Surrogate-model predictions

yttrium(III) oxide in Ia-3, S_i diffusion, bixbyite, -2 charge state
functional: ML-estimated r2SCAN
migration barrier: 1.73 eV